Machine-learning estimates, not calculations

| crystal | functional | remark | interfacial work of separation [J m-2] |
|---|---|---|---|
| cubic BaSnO₃(100)/rhombohedral KDyS₂(101̄4) junction | ML-estimated r2SCAN+rVV10 | - | 1.83 |
| I4/mmm SrGa4(103) on I4/mmm K2UO4(001) | ML-estimated r2SCAN+rVV10 | this method failed a lab check: work of separation | 0.52 |
| Pm-3m PdCu3(100) on C2/c BiVO4(010) | ML-estimated r2SCAN+rVV10 | this method failed a lab check: work of separation | 1.31 |
| B2 TbMg(100)/monoclinic La₂Si₂O₇(011) junction | ML-estimated r2SCAN+rVV10 | this method failed a lab check: work of separation | 1.81 |
| orthorhombic YGe(010)/orthorhombic Fe₃C(010) junction | ML-estimated r2SCAN+rVV10 | - | 3.24 |
| P63/mmc Ru(0001) on P63/mmc ZrNi3(0001) | ML-estimated r2SCAN+rVV10 | - | 5.16 |
| hexagonal TiSe(101̄0)/cubic Li₂AgSb(100) junction | ML-estimated r2SCAN+rVV10 | this method failed a lab check: work of separation | 0.86 |
| tetragonal Sn(100)/orthorhombic KAuO₂(001) junction | ML-estimated r2SCAN+rVV10 | this method failed a lab check: work of separation | 0.3 |
| tetragonal Nb₄N₅(001)/NaCl-type NaH(100) junction | ML-estimated r2SCAN+rVV10 | this method failed a lab check: work of separation | 1.24 |
| cubic NdB₆(111)/cubic CoGa(110) junction | ML-estimated r2SCAN+rVV10 | - | 2.16 |
| trigonal MgBe₂N₂(101̄1)/hexagonal ZnO(112̄0) junction | ML-estimated r2SCAN+rVV10 | - | 1.12 |
| orthorhombic PdGe(011)/monoclinic Pd₇Se₂(001) junction | ML-estimated r2SCAN+rVV10 | - | 2.59 |
| hexagonal Ho(101̄0)/monoclinic Pd₅B₂(100) junction | ML-estimated r2SCAN+rVV10 | - | 3.86 |
| Fd-3m ZrW2(100) on Pm-3n Nb3Au(100) | ML-estimated r2SCAN+rVV10 | - | 5.95 |
| Hf(0001) on Al2O3(100) (β-gallia structure) | ML-estimated r2SCAN+rVV10 | this method failed a lab check: a work of adhesion's change between two substrates | 1.31 |
| Pm-3m ZrRu(110) on F-43m GaP(110) | ML-estimated r2SCAN+rVV10 | this method failed a lab check: work of separation | 2.86 |
| cubic Mg₂Sn(110)/cubic Lu₂Ti₂O₇(110) junction | ML-estimated r2SCAN+rVV10 | - | 1.04 |
| P63/mmc Tc(0001) on Fdd2 Au2O3(010) | ML-estimated r2SCAN+rVV10 | this method failed a lab check: work of separation | 5.16 |
| tetragonal TaP(101)/rhombohedral Bi₂Te₃(0001) junction | ML-estimated r2SCAN+rVV10 | this method failed a lab check: work of separation | 1.12 |
| Im-3m Cs(100) on P4/mmm SrNb4O6(001) | ML-estimated r2SCAN+rVV10 | - | 0.68 |
| orthorhombic BaCu₂Se₂(101)/tetragonal BaS₃(100) junction | ML-estimated r2SCAN+rVV10 | - | 1.12 |
| bcc Cr(100)/CsCl-type YbPd(111) junction | ML-estimated r2SCAN+rVV10 | - | 2.7 |
| tetragonal Ga₂AsP(100) [zincblende (110)]/orthorhombic Sb₂Se₃(100) junction | ML-estimated r2SCAN+rVV10 | - | 0.4 |
| orthorhombic Sr₃Sn₂O₇(100)/tetragonal AgGaS₂(101) junction | ML-estimated r2SCAN+rVV10 | - | 0.86 |